Y2O2S (space group P-3m1), temperature: 300 by ML-r2SCAN+rVV10 → mean κ_lat at 300 K with no phonon–isotope scattering (r2SCAN phonon BTE) 18.2 W m-1 K-1
Y5Sn3/β-Ga2O3(010) by ML-r2SCAN with HSE06 band edges (remark: this method failed a lab check) → barrier height Φ_Bn 0.12 eV
BaHfN2O7 (space group Cm) by an ML model of an optimally tuned hybrid with spin-orbit coupling → predicted band gap 6.53 eV
TiBaS (space group P4/nmm), (001) face by an ML model of the study of adsorption in HSE06 (starting from r2SCAN's structures) → E_ads(Cl) from HSE06 -2.62 eV
CoGa3(111)/ZrS2(0001) by ML-r2SCAN+rVV10 with HSE06 band edges (remark: this method failed a lab check) → barrier height Φ_Bn 0.27 eV
BaSc2In2AuO2 (space group C2) by ML-hybrid DFT (HSE06) → predicted band gap 0.00 eV
Zn3Ga2MoO9 (space group P-3m1) by ML-DFT (r2SCAN) → ε(0) 50.9
Te5H14C5SeSO3 (space group P21) by ML-r2SCANh (remark: without LO-TO splitting) → highest Γ-point phonon frequency 3394 cm⁻¹
ScHf2Sn (space group Cmcm), (110) face by ML-RPBE → RPBE ΔE_ads(*O) -2.78 eV
Cu2Mo4AsP3O24 (space group I41/amd) by ML-DFT (r2SCAN) → effective hole mass 11.2 m_0
BaTiO3 (barium metatitanate) (space group C2221), F_O by ML-DD-RSH-CAM (remark: further charges may be stable) → transition level ε(+/0) measured from the VBM 4.05 eV
junction between Ba0.5Ca0.5Hf0.25Sn0.75O3 and BaSnO3 (substrate: LaScO3(001)) by an ML model of a dielectric-dependent hybrid + SOC (remark: this method failed a lab check) → band offset CBM(BaSnO3) − CBM(Ba0.5Ca0.5Hf0.25Sn0.75O3) -1.59 eV
Ta3Sn/Si(100), with interfacial C by ML-DFT (r2SCAN) → γ_int 0.84 J m⁻²
Bi(0001)/NaF(110) interface by ML-r2SCAN+rVV10 (remark: this method failed a lab check) → separation work 0.24 J m⁻²
Pnma LaScO3(100) on Ia-3 In2O3(110) by ML-r2SCAN+rVV10 with HSE06 band edges → band offset VBM(LaScO3) − VBM(In2O3) 0.17 eV
V5SiC2 (space group I4/mcm), (101) face by ML-DFT (r2SCAN) → surface formation energy 3.17 J m⁻²